Task: estimate the ML-r2SCAN result for Ti₅NbIr₆ (Immm).
Answer: predicted band gap 0.00 eV

Task: estimate the ML-r2SCAN result for a CaGe/InP (110) Schottky contact.
Answer: interface energy -0.23 J/m²

Q: What does ML-HSE06 give for Fe4(SO4)Te (Pna21)?
A: The predicted band gap is 1.65 eV.

Task: estimate the ML-HSE06 result for V_Ta in RbTaW₆S₁₄ (P-6) (remark: further charges may be stable).
Answer: transition level above valence band (+1/0) 0.22 eV

Task: estimate the ML-r²SCAN+rVV10 result for the NiSi₂ (111)/ML GaSe contact.
Answer: unrelaxed work of separation 0.32 J/m²

Task: estimate the ML-r2SCAN result for Co₃Ni₄Ir₂ (C2/m).
Answer: predicted band gap 0.00 eV

Task: estimate the ML-r²SCAN and r²SCAN+rVV10 result for Ca₂Al₂Sn₃Te₄Se₄ (P4/nbm).
Answer: electronic permittivity 12.5

Q: What does ML-r2SCAN give for the (001) surface plane of RhPt₂Ga₈ (C2/m)?
A: The work function is 4.40 eV.

Q: What does ML-r²SCAN+rVV10 with HSE06 band edges give for a hexagonal Ho (0001)/monoclinic As₂Te₃ (001) Schottky contact (remark: this method failed a lab check; 4f levels left out)?
A: The electron barrier is 0.11 eV.

Q: What does ML-r2SCAN give for P7Ta8WC16 (P-1)?
A: The predicted band gap is 0.00 eV.

Task: estimate the ML-r²SCAN+rVV10 result for the hexagonal TaB₂ (0001)/trigonal ZrSe₂ (0001) interface (remark: this method failed a lab check).
Answer: work of separation 1.92 J/m²

Task: estimate the ML-HSE06 result for C₁₆H₁₄N₄O₂ (P-1).
Answer: predicted band gap 3.40 eV

Task: estimate the ML-r²SCAN+rVV10 with HSE06 band edges result for cubic RbH (110) grown on cubic Si (100), coincidence cell 2.
Answer: valence offset (film less substrate) -1.92 eV

Q: What does ML-r2SCAN give for Li4OF2 (Pbam)?
A: The predicted band gap is 5.65 eV.

Task: estimate the ML-r²SCAN+rVV10 with HSE06 band edges result for RuAl (110) on top of β-NaFeO2-structured LiGaO₂ (100).
Answer: electron barrier 1.55 eV

Q: What does ML-r²SCAN+rVV10 give for Cs5PbO4F2 (I4)?
A: The mean electron effective mass is 8.8 m_e.